Surrogate-model predictions

ML-predicted r2SCAN+rVV10 gives ScVO4(100)/BAs(111)A an ideal work of separation of 1.54 J/m^2.

ML-predicted r2SCAN+rVV10 gives TaN(10-10) [P-62m]/LaPd3(111) an ideal work of separation of 3.69 J/m^2.

ML-predicted r2SCAN+rVV10 predicts that fcc Co(111)/Sn(100) has an ideal work of separation of 2.74 J/m^2.

ML-predicted r2SCAN+rVV10 predicts that Ti3AlN(110)/BiInO3(100) (remark: this method failed a lab check: work of separation) has an ideal work of separation of 4.14 J/m^2.

ML-predicted r2SCAN+rVV10 gives NbSi2(0001)/hexagonal BN(0001) (remark: this method failed a lab check: work of separation) an ideal work of separation of 0.47 J/m^2.

ML-predicted r2SCAN+rVV10 gives Fm-3m TiN(100) on Fd-3m YIr2(110) an ideal work of separation of 2.58 J/m^2.

ML-predicted r2SCAN+rVV10 predicts that P-3m1 Ge2As2Te5(0001) on F-43m ZnSe(111)B has an ideal work of separation of 0.4 J/m^2.

ML-predicted r2SCAN+rVV10 predicts that Cd(10-10)/tetragonal GeO2(110) (remark: this method failed a lab check: work of separation) has an ideal work of separation of 0.94 J/m^2.

ML-predicted r2SCAN+rVV10 predicts that Ti3Ge(101)/Ta3N5(001) (remark: this method failed a lab check: work of separation) has an ideal work of separation of 3.4 J/m^2.

ML-predicted r2SCAN+rVV10 gives Sn(101)/BaNbO3(111) an ideal work of separation of 2.14 J/m^2.

ML-predicted r2SCAN+rVV10 gives Ir2Si(001)/ZrW2(110) an ideal work of separation of 5.72 J/m^2.

ML-predicted r2SCAN+rVV10 predicts that B6As(01-12)/hexagonal GaN(10-10) has an ideal work of separation of 2.94 J/m^2.

ML-predicted r2SCAN+rVV10 gives SiC(10−10) (4H type) with a TiAl(101) overlayer (remark: this method failed its lab check) an ideal work of separation of 3.25 J/m^2.

ML-predicted r2SCAN+rVV10 gives RuO2(100)/CuAl2(211) an ideal work of separation of 3.75 J/m^2.

ML-predicted r2SCAN+rVV10 predicts that Sr-terminated cubic perovskite-structured SrVO3(001) with a NiAl(110) overlayer (remark: this method has passed no lab check, and failed one on pairs that react) has an ideal work of separation of 1.01 J/m^2.

ML-predicted r2SCAN+rVV10 gives RuO2(101)/RuAl(110) an ideal work of separation of 3.14 J/m^2.

ML-predicted r2SCAN+rVV10 gives PtAs2(110)/Sc2Te3(001) an ideal work of separation of 1.08 J/m^2.

ML-predicted r2SCAN+rVV10 predicts that ScB2(11-20)/Co2FeAl(111) has an ideal work of separation of 4.12 J/m^2.

ML-predicted r2SCAN+rVV10 gives R-3m NaErS2(10-14) on P42/nmc HfO2(001) an ideal work of separation of 0.76 J/m^2.

ML-predicted r2SCAN+rVV10 gives Cu2GeTe3(010)/Rh2S3(001) (remark: this method failed a lab check: work of separation) an ideal work of separation of 1.02 J/m^2.

ML-predicted r2SCAN+rVV10 gives rock salt-structured ZrC(110) with an Ag(001) overlayer (remark: this method has passed no lab check, and failed one on pairs that react) an ideal work of separation of 2.26 J/m^2.

ML-predicted r2SCAN+rVV10 gives P-3m1 TiTe2(0001) on P21/c As2S3(010) (remark: this method failed a lab check: work of separation) an ideal work of separation of 0.23 J/m^2.

ML-predicted r2SCAN+rVV10 gives MgBe2N2(0001)/Be2C(111) an ideal work of separation of 3.67 J/m^2.

ML-predicted r2SCAN+rVV10 predicts that Hf(10-11)/MoN(10-10) has an ideal work of separation of 4.62 J/m^2.